crystal; space group; system; functional; remark; result
InAlP (50% In)/AlAsP (31.25% P), (001) orientation, at the in-plane lattice constant of Al0.25Ga0.75As; -; -; ML-HSE06+SOC; this method failed a lab check; VBO (In0.5Al0.5P relative to AlAs0.6875P0.3125) -0.12 eV
ScAg on an InAs (001) substrate; -; -; ML-r²SCAN with HSE06 band edges; this method failed a lab check; φBn -0.62 eV
Pb(001) on SiO2(111) (α-cristobalite structure); -; -; ML-r²SCAN+rVV10; this method failed a lab check; interfacial work of separation 0.37 J m-2
BiMnO5As; P-1; -; ML-r²SCAN+U; -; CBM effective mass 1.01 m₀
SnGeO4(010); Cmmm; -; ML-RPBE; -; Ead of H using RPBE -0.50 eV
Pb2Cd2KCs3; C2/m; -; ML-HSE06; -; predicted electronic band gap 0.47 eV
Ca3H11Se3N2F5; Pm-3m; -; ML-r²SCAN+rVV10; -; enthalpy of formation -1.57 eV atom⁻¹
glassy Si0.71Ca0.17B0.09Al0.03O0.78N0.66; -; -; ML-r²SCAN; a learned potential made the glass; static k value 7.7
Rb2AlKCl8; P3; -; ML-r²SCAN+rVV10; -; enthalpy of formation -1.80 eV atom⁻¹
ZnPd3; Pnma; -; ML-LDA; -; predicted electronic band gap 0.00 eV
Ru3Rh; P21/m; (100) surface; ML-r²SCAN; -; surface energy σ 2.90 J m-2
Hf9ZnN4; P4/mmm; (103) surface; ML-r²SCAN; -; E_ads of OH (r2SCAN) -2.67 eV
Cr6FeMn5N12; P4mm; V_{N}⁰, N-rich; ML-r²SCAN; -; formation energy 0.47 eV
Os (0001)/Al-terminated LiAlO2 (101) stack; -; -; ML-r²SCAN+rVV10; this method failed a lab check; interfacial work of separation 1.76 J m-2
Ag (100)–1L GeS interface; -; -; ML-r²SCAN+rVV10; -; unrelaxed W_sep 0.82 J m-2
HfIrCu; Cmcm; -; ML-r²SCAN; -; r2SCAN plasma frequency 4.30 eV